Learned estimates of DFT results for materials that may not exist

When Li5Al6Ag5Bi4F40 in P-1 is calculated with ML-r2SCAN meta-GGA, the high-frequency dielectric constant ε_∞ (r2SCAN) is 2.5.

When amorphous Sb63Ge8Se29 is calculated with ML-r2SCAN with HSE06's shift (remark: a learned potential made the glass; this method failed a lab check), the estimated Tauc optical gap is 0.3 eV.

We ran ML-r2SCAN+rVV10 on Mg12AsSe10Br in P-42m and found that its ΔE_f is -1.4 eV/atom.

We ran ML-r2SCAN+rVV10 with HSE06 band edges on the LaInO3(100) (orthorhombic perovskite type)/NiAl(110) interface and found that its n-type Schottky barrier is 1.2 eV.

When RuO2(101) on top of monoclinic HfO2(10-1) is calculated with ML-r2SCAN+rVV10 (remark: this method failed a lab check), the work of separation per unit area is 1.7 J m⁻².

When K2AgAl3F12 in R-3m is calculated with ML-r2SCAN meta-GGA, the hole effective mass m_h* is 33 mₑ.

When Sc5MnC6O21 in C2 is calculated with ML-r2SCAN meta-GGA, the static relative permittivity is 12.

When Hf3Y2TaN6 in Cm is calculated with ML-r2SCAN meta-GGA, the estimated VBM–CBM gap is 0.0 eV.

When PbCrNpO6 in P-1 is calculated with ML-r2SCAN meta-GGA, the hole effective mass m_h* is 4 mₑ.

We ran ML-r2SCAN meta-GGA on the (11-21) surface plane of Si2HfO6 in P321 and found that its E_ads of CH3 (r2SCAN) is 0.6 eV.

When Si0.64Sr0.26Al0.1O0.229N0.974 glass is calculated with ML-r2SCAN+rVV10 (remark: a learned potential made the glass), the volumetric mass density is 3.5 g/cm3.

We ran ML-r2SCAN meta-GGA on Ti9FeIrRu14 in R-3m and found that its estimated VBM–CBM gap is 0.0 eV.